Output of a DFT surrogate for known or invented materials (not calculations):

| Formula | Space group | Theory | Elastic modulus (E) [GPa] |
|---|---|---|---|
| PbSCl | C2/m | ML-r2SCAN+U+rVV10 | 32.2 |
| Mg2Cu14Si2Os | Cmce, no. 64 | ML-r2SCAN | 154 |